Estimated by a model fitted to DFT

Q: What does surrogate r2SCAN+rVV10 give for P63/mmc Ti2InN(10-10) on Cmcm YGe(111)?
A: The work of separation is 1.28 J/m².

Task: estimate the surrogate r2SCAN+rVV10 result for Hf(0001)/V5Si3(110).
Answer: work of separation 4.31 J/m²

Q: What does surrogate r2SCAN+rVV10 give for Os(0001)/ZrTe(10-10)?
A: The work of separation is 1.78 J/m².

Q: What does surrogate r2SCAN+rVV10 give for ZrTe2(0001)/YRh2(111)?
A: The work of separation is 1.73 J/m².

Task: estimate the surrogate r2SCAN+rVV10 result for Nb3Au(100)/TmMg(100).
Answer: work of separation 3.45 J/m²

Task: estimate the surrogate r2SCAN+rVV10 result for LaCu2(10-11)/ZrAl3(001).
Answer: work of separation 2.62 J/m²

Task: estimate the surrogate r2SCAN+rVV10 result for Pt2B(0001)/MoSe2(0001) (remark: this method failed a lab check: work of separation).
Answer: work of separation 0.91 J/m²

Q: What does surrogate r2SCAN+rVV10 give for Fm-3m PtSn2(110) on Fm-3m La(111)?
A: The work of separation is 2.4 J/m².

Task: estimate the surrogate r2SCAN+rVV10 result for Pb(001) on Al2O3(11−20) (corundum structure) (remark: this method failed a lab check: a work of adhesion's change between two substrates).
Answer: work of separation 0.47 J/m²

Task: estimate the surrogate r2SCAN+rVV10 result for Mn2Au(110)/Co2MnSi(211).
Answer: work of separation 3.34 J/m²

Task: estimate the surrogate r2SCAN+rVV10 result for Ir3Si4(100)/Rh(111).
Answer: work of separation 4.41 J/m²

Q: What does surrogate r2SCAN+rVV10 give for Cu3Ge(100)/CuInSe2(101) (remark: this method failed a lab check: work of separation)?
A: The work of separation is 1.14 J/m².